Estimates from a network trained on simulations (not calculations)

When CdTcCl6 in P-31m, trigonal is calculated with ML-r2SCAN+rVV10, the effective hole mass is 5.2 m₀. When P-43m Cu3NbSe4(110) on Pnma SrIn2O4(001) is calculated with ML-r2SCAN+rVV10 (remark: this method failed a lab check), the W_sep is 0.92 J m-2. We ran ML-r2SCAN on Sr2Al2Te5 in P-1, triclinic and found that its ΔH_f is -1.17 eV atom⁻¹. We ran ML-r2SCAN on the Zr5ZnSb3 (10-10) surface in P63/mcm, hexagonal and found that its vacuum work function is 4.12 eV. We ran ML-r2SCAN on Fe0.8P0.11Mo0.09 glass (remark: a learned potential made the glass; the modulus is about 15% above a fully relaxed glass's) and found that its elastic modulus is 148 GPa. We ran ML-r2SCAN+rVV10 on Sb(0001)/Al-terminated Ti2AlC(0001) (remark: this method failed a lab check) and found that its W_sep is 0.81 J m-2. We ran ML-r2SCAN on crystalline Zr3Hf on amorphous ZrO2 (remark: a learned potential made the glass; this method failed a lab check) and found that its EWF is 3.57 eV. When GaN covered by amorphous Ta0.8Hf0.2O2.4 is calculated with ML-r2SCAN with hybrid band edges (remark: a learned potential made the glass; this method failed a lab check), the conduction band offset (Ta0.8Hf0.2O2.4 relative to GaN) is 1.36 eV. We ran ML-r2SCAN+rVV10 on amorphous Ge42Sb23S35 (remark: a learned potential made the glass) and found that its elastic modulus is 38.6 GPa. We ran ML-r2SCAN+rVV10 on TiN(001)/C54-structured TiSi2(010) (remark: this method failed a lab check) and found that its W_sep is 1.68 J m-2. When single-layer ZrS2 in contact with Ag(110) is calculated with ML-r2SCAN+rVV10, the W_ad (unrelaxed) is 0.92 J m-2. We ran ML-r2SCAN on amorphous gallium titanium boron oxynitride (Ga0.59Ti0.29B0.12O0.352N0.862) (remark: a learned potential made the glass) and found that its static relative permittivity is 17.5. When Mg5Ni6Ag4Si16 in R3m, rhombohedral is calculated with ML-r2SCAN, quasi-harmonic to first order, the mean linear thermal expansion coefficient at 300 K from r2SCAN is 13.0 ×10⁻⁶ K⁻¹. When Ca6Bi3Pd8Pt4F9 in Cm, monoclinic is calculated with ML-HSE06, the estimated E_gap is 0.00 eV. We ran ML-r2SCAN on Ta2As4O15 in P-1, triclinic and found that its effective hole mass is 10.2 m₀. When InGaAs2 covered by amorphous Ge0.3Ti0.7O2 is calculated with ML-r2SCAN with hybrid band edges (remark: a learned potential made the glass; this method failed a lab check), the conduction band offset (Ti0.7Ge0.3O2 relative to InGaAs2) is 1.82 eV. We ran ML-r2SCAN on La2Hf10Sn7Sb5 in Fm-3m, cubic and found that its Drude plasma frequency is 2.37 eV. When amorphous Hf0.63Si0.27La0.1O1.95 is calculated with ML-r2SCAN with HSE06's shift (remark: a learned potential made the glass; this method failed a lab check), the estimated optical band gap E_g from the Tauc plot is 5.78 eV. When CdZn2Te3 in Cc, monoclinic is calculated with ML-r2SCAN, the electronic dielectric permittivity ε_el (r2SCAN meta-GGA) is 7.74. When In2HfGe in P63/mmc, hexagonal is calculated with ML-r2SCAN, the ΔH_f is -0.14 eV atom⁻¹. When the P-31m Ta2N(0001)/Pm-3m SrZrO3(100) interface is calculated with ML-r2SCAN+rVV10 with HSE06 band edges (remark: this method failed a lab check), the electron Schottky barrier is 1.13 eV. We ran ML-r2SCAN on the Zr2Ta3B4N6 (100) surface in I4mm, tetragonal and found that its specific surface energy is 2.24 J m-2. We ran ML-r2SCAN on a neutral missing nitrogen atom in ZrMoBN in Cmcm, orthorhombic (N-rich) and found that its ΔE_f is 2.69 eV. When the dilute limit of Mg doping in bct In is calculated with ML-r2SCAN, the impurity solution energy relative to its pure element is -0.02 eV. We ran ML-r2SCAN on CaCoO3 in P21/m, monoclinic and found that its ΔH_f is -1.95 eV atom⁻¹. We ran ML-r2SCAN+rVV10 on amorphous Au87Pb13 oxide (remark: a learned potential made the glass) and found that its formation energy is -0.65 eV atom⁻¹. When AgOsF6 in R3m, rhombohedral is calculated with ML-r2SCAN, the total (electronic + ionic) dielectric constant is 5.53. When I41/amd TaBO4(110) on Fm-3m CaF2(111), fit 2 is calculated with ML-r2SCAN+rVV10 (remark: this method failed a lab check), the W_sep is 1.08 J m-2. We ran an ML model of a learned potential on amorphous Ge6Si14Te80 and found that its ρ is 5.02 g/cm³. We ran ML-HSE06, on the structure from r2SCAN+U on AlCr12Rh7O48 in R3, rhombohedral and found that its high-frequency dielectric constant is 5.33. When the magnesium–lanthanum anti-site defect pair in LaMg2 in P63/mmc, hexagonal (charge: 0) is calculated with ML-r2SCAN, the E_f (close antisite pair) is 0.79 eV. We ran an ML model of a dielectric-dependent hybrid + SOC on the junction between AgTaO3 and CaHfO3 on a (001) NdGaO3 substrate (remark: this method failed a lab check) and found that its valence band offset (AgTaO3 relative to CaHfO3) is 1.01 eV.